Approximate values from a learned model (not first-principles results).

| formula | symmetry | system | theory | valence band maximum below the vacuum level [eV] |
|---|---|---|---|---|
| CaBeSi$_{2}$As$_{4}$ | I$\bar{4}$, no. 82 | (100) face | ML-r2SCAN | 4.78 |